This document contains no calculations or measurements, only machine-learned estimates of what each named method would give. Some random noise has been added.

Note on an interstitial vanadium atom at the buried interface of Y5Sn3-covered Si(001) (remark: an idealized interface): segregation energy (final minus initial energy as the dopant leaves the semiconductor interior for the best interface site) with ML-estimated r2SCAN is -2.0 eV.
The ML-estimated HSE06 result for the binding energy (neutral pair relative to its separate neutral parts, positive if bound) of a single B atom replacing Si adjacent to an interstitial Zr atom in SiGe (F-43m) is 1.6 eV.
The ML-estimated r2SCAN value of the relaxed work of separation (impurity left on the energetically preferred surface) for the interface between Sn(100) and Ta-ended aluminium diboride-type TaB2(0001) containing F at a dose of 3.0e14 cm^-2 (remark: not checked against measurements) is 1.70 J/m2.
If ML-estimated HSE06 is used for Pd at a site normally held by Te and the B-on-Te substitution side by side in monolayer MoTe2, the resulting pairing energy (isolated neutral defects minus neutral pair, positive if bound) is 0.99 eV.
Entry for TiAl(101)/CaO(001) (rock salt structure) with B at a coverage of 2/3 ML between film and substrate (remark: this method failed a lab check: a work of adhesion's change between two substrates): ML-estimated r2SCAN+rVV10 relaxed separation work (lower of the values for leaving the impurity on the film or on the substrate) = about 1.1 J/m².
In the case of substitutional B on the Si site at an interface site in the amorphous Ta0.7La0.3O2.2/Si(001) stack (remark: an idealized interface; a learned potential made the glass), the interfacial segregation energy from ML-estimated r2SCAN is -0.6 eV.
In this work, the segregation energy (negative when the best interface site is more stable than a site inside the semiconductor) for one Ti atom in an interstitial position where Rh2Sb meets Si(001) (remark: an idealized interface) at the ML-estimated r2SCAN level is -2.6 eV.
The predicted total binding energy for a vacancy whose nearest neighbours include one P and one N in germanium (remark: all defects neutral), using ML-estimated HSE06, is 3.2 eV.
Next is a complex of an extra S atom between lattice sites and a single Mo interstitial at nearest-neighbour separation in cubic BN, where ML-estimated HSE06 puts the pair stabilization energy (energy saved by combining two neutral defects into a neutral complex) at about 4.73 eV.
